Learned estimates of DFT results for real and hypothetical materials (not calculations):

[ML-RPBE] RuTi3 [Pm-3m], (1 1 1)-oriented surface: adsorption energy of C by RPBE = 0.77 eV
[an ML model of the study of adsorption in HSE06 (starting from r2SCAN+rVV10's structures)] ScNbZn2Sn2 [R3m], (0001)-oriented surface: adsorption energy of CO by HSE06 = -1.43 eV
[an ML model of the study of adsorption in HSE06+D4 (starting from r2SCAN's structures)] MnS2 [Pbca], (100) surface: adsorption energy of CO by HSE06+D4 = -0.53 eV
[ML-r²SCAN] BaTi8TaFe26AlO5 [I4mm], (0 0 1)-oriented surface: adsorption energy of H by r2SCAN = -0.30 eV
[an ML model of the study of adsorption in HSE06 (starting from r2SCAN's structures)] CaAg8 [I4/mmm], (0 0 1)-oriented surface: adsorption energy of CO by HSE06 = -0.41 eV
[ML-RPBE] Ti19Nb21Se12S28 [Immm], (0 0 1)-oriented surface: adsorption energy of N by RPBE = 0.22 eV
[ML-RPBE] Ba2NbO4 [Pnma], (0 1 0)-oriented surface: adsorption energy of O by RPBE = -1.63 eV
[an ML model of the study of adsorption in HSE06 (starting from r2SCAN's structures)] La4Rh3Pt [Pmm2], (110) surface: adsorption energy of H by HSE06 = -0.81 eV
[ML-RPBE] Zn2Zr3O8 [P63mc], (11-20)-oriented surface: adsorption energy of S by RPBE = 0.58 eV
[an ML model of the study of adsorption in HSE06 (starting from r2SCAN's structures)] Cr3C [Pnma], (104) surface: adsorption energy of N by HSE06 = -2.16 eV
[ML-RPBE] SrMn(PO4)2 [C2/m], (2 0 -1)-oriented surface: adsorption energy of O by RPBE = 3.26 eV
[ML-RPBE] ZrCoNi2P [I4/mmm], (1 0 1)-oriented surface: adsorption energy of CO by RPBE = -1.86 eV
[an ML model of the study of adsorption in HSE06 (starting from r2SCAN's structures)] Pr3Fe2Si3Ru2O [Cmcm], (1 1 2)-oriented surface: adsorption energy of H by HSE06 = -1.02 eV
[an ML model of the study of adsorption in HSE06+D4 (starting from r2SCAN's structures)] CsTl2VSe3S [Pnma], (0 1 0)-oriented surface: adsorption energy of H by HSE06+D4 = 0.40 eV
[an ML model of the study of adsorption in HSE06+D4 (starting from r2SCAN's structures)] MgCdS2 [P-4m2], (1 1 2)-oriented surface: adsorption energy of CO by HSE06+D4 = -0.54 eV
[ML-r²SCAN] Cs4PtO4 [C2/m], (2 0 -1)-oriented surface: adsorption energy of OOH by r2SCAN = 2.83 eV